A fitted model's guesses for real and hypothetical materials.

ML-r²SCAN+rVV10 gives MgAu (110) [Pm$\bar{3}$m] grown on Bi (01$\bar{1}$2) [R$\bar{3}$m], coincidence cell 3 an interfacial contact potential of 0.2 eV.
ML-r²SCAN+rVV10 predicts that ScSe (100) [Fm$\bar{3}$m] grown on ErMg (110) [Pm$\bar{3}$m] has an interfacial contact potential of -0.8 eV.
ML-r²SCAN+rVV10 predicts that Co$_2$MnSi (110) [Fm$\bar{3}$m] grown on TaN (100) [Fm$\bar{3}$m], coincidence cell 2 has an interfacial contact potential of 1.7 eV.
ML-r²SCAN+rVV10 gives NbAs$_2$ (20$\bar{1}$) [C2/m] grown on ScPt$_3$ (111) [Pm$\bar{3}$m] an interfacial contact potential of 0.2 eV.